Sr2ScSbO6 (space group P21/c), (001) surface / ML-r2SCAN / surface energy: 1.33 J/m2
tetragonal BiTe4Y5 (space group No. 139), (001) face / ML-r2SCAN+rVV10 / surface energy: 0.50 J/m2
ZrHO (space group P-4m2), (106) surface / ML-r2SCAN+rVV10 / surface energy: 1.61 J/m2
hexagonal AlTmZn (space group No. 194), (10-10) face / ML-r2SCAN+rVV10 / surface energy: 1.85 J/m2
monoclinic BaO8SnV2 (space group No. 12), (100) face / ML-r2SCAN / surface energy: 0.71 J/m2
trigonal Cd3STe2 (space group No. 156), (10-10) face / ML-r2SCAN / surface energy: 0.26 J/m2
Cs3RbLi2Al2Cl12 (space group Cm), (010) surface / ML-r2SCAN+rVV10 / surface energy: 0.24 J/m2
monoclinic CaO12Sn3Ta2 (space group No. 13), (010) face / ML-r2SCAN+U / surface energy: 1.22 J/m2
monoclinic Al2Ga2O3Te3 (space group No. 8), (310) face / ML-r2SCAN+rVV10 / surface energy: 0.58 J/m2
monoclinic BaIn2O8Si2 (space group No. 14), (102) face / ML-r2SCAN / surface energy: 0.81 J/m2
tetragonal BaP2Pt2 (space group No. 129), (102) face / ML-r2SCAN / surface energy: 0.57 J/m2
cubic Ni4SrTm (space group No. 216), (110) face / ML-r2SCAN / surface energy: 1.34 J/m2